A fitted model's guesses for materials that may not exist (not simulated directly).

Formula & Symmetry & Functional & Zero point energy [meV/atom] \\
\hline
As4BIn3O14Sr2 & C2, no. 5 & ML-DFT (r2SCAN) & 69 \\
O11Sn5Sr & Pnma, no. 62 & ML-DFT (r2SCAN) & 68 \\
Cd2MgS3 & Imm2 & ML-DFT (r2SCAN) & 37 \\
NaSbO3 & Pna21 & ML-DFT (r2SCAN) & 67 \\